Learned estimates of DFT results for known or invented materials:

Be5Te3Se2 (space group I-4m2), N on Te's site / ML-DFT-HSE06 (remark: further charges may be stable) / charge-state transition level (0/-1) referenced to the VBM 0.07 eV
Pd$_5$GaTe (space group P4/mmm), (0 0 1) face / ML-DFT-r2SCAN / vacuum work function 4.99 eV
Li$_3$Ti$_4$Pt$_4$In$_3$Sn (space group P$\bar{1}$) / ML-r²SCAN+rVV10 / estimated E$_g$ 0.76 eV
Li4NbSbO6 (space group C2) / ML-DFT-r2SCAN / m$_h$* 1.54 m0
CoPd2PtO6 (space group Cmmm) / ML-DFT-r2SCAN / shear modulus 68 GPa
C$_4$H$_4$Br$_2$O$_4$ (space group P2$_1$/c) / ML-DFT-HSE06 / estimated E$_g$ 4.56 eV
Fm-3m SnTe(100) on C2/c BiVO4(010) / ML-r²SCAN+rVV10 with HSE06 band edges / ΔE$_v$ (SnTe relative to BiVO$_4$) 3.21 eV
amorphous Si$_{0.58}$B$_{0.42}$O$_{1.37}$N$_{0.28}$ / ML-DFT-r2SCAN (remark: a learned potential made the glass) / static relative permittivity 4.10
BaCo(SeO$_4$)$_2$ (space group R$\bar{3}$) / ML-r²SCAN+U / average electron effective mass 0.53 m0
palladium diphosphide (space group C2/c), substitutional O impurity at the P site / ML-r²SCAN with HSE06 band edges (remark: further charges may be stable) / charge-state transition level (+1/0) referenced to the VBM 0.70 eV
Fm-3m AgCl(100) on I-42d CuAlTe2(110) / ML-r²SCAN+rVV10 with HSE06 band edges / ΔE$_v$ (AgCl relative to CuAlTe$_2$) -1.55 eV
RbBa$_2$Bi$_3$O$_7$ (space group P$\bar{1}$) / ML-DFT-HSE06 / estimated E$_g$ 3.53 eV
amorphous Si$_{22}$Se$_{66}$S$_{12}$ (at.%) / ML-r²SCAN with HSE06's shift (remark: a learned potential made the glass; this method failed a lab check) / estimated band gap energy by the Tauc method 1.94 eV
orthorhombic BaYTe6 (space group Pbam) / ML-PBEsol + spin-orbit coupling / resistivity ρ at 300 K 53 uOhm cm
TiC (100)/1L PtS$_2$ junction / ML-r²SCAN+rVV10 / work of adhesion W$_{adh}$ for rigid separation 0.69 J m-2
MgSe (100)/Sr$_2$TiO$_4$ (001) interface / ML-r²SCAN+rVV10 (remark: this method failed a lab check) / work of separation 0.92 J m-2
Rb$_4$S$_2$XeBr$_{14}$ (space group I4/m) / ML-HSEsol (remark: without LO-TO splitting) / top zone-centre optical mode 346 cm-1
LaSc$_3$Se$_6$ (space group P2$_1$/m) / ML-r²SCAN+rVV10 / average electron effective mass 0.80 m0
bismuth vanadate (space group I4$_1$/amd), substitutional Cl impurity at the O site, under the most favorable growth conditions for the defect / ML-r²SCAN with HSE06 band edges (remark: further charges may be stable) / formation energy for E$_F$ in the middle of the band gap 1.27 eV
SrMgSbF (space group P4/nmm) / ML-DFT-r2SCAN / average electron effective mass 0.35 m0
CaTiCl$_6$ (space group P321) / ML-r²SCAN+rVV10 / m$_h$* 3.8 m0
amorphous Si$_{0.94}$Ti$_{0.06}$O$_{1.5}$N$_{0.33}$ / ML-DFT-r2SCAN (remark: a learned potential made the glass) / ΔE$_{form}$ -2.52 eV atom⁻¹
PN$_4$H$_8$Cl (space group Pbcn) / ML-r²SCAN+rVV10 / average electron effective mass 0.51 m0
film of Fe on 3C-SiC (001) / ML-r²SCAN with HSE06 band edges (remark: this method failed a lab check) / n-type Schottky barrier 0.42 eV